Estimates, from a fitted model

Zr$_{0.26}$Nb$_{0.74}$C; ML-estimated modulus of elasticity; 413 GPa

Q: What is the ML-estimated volume per atom V₀ of RuBC$_{2}$Br$_{10}$?
A: 30.2 Å³.

Yb$_{3}$La$_{5}$O$_{12}$'s room-temperature ML-estimated total thermal conductivity is 2.02 W/(m K).

In what follows, the ML-estimated refractive index of V$_{4}$HoCsO$_{12}$ is taken as 2.01.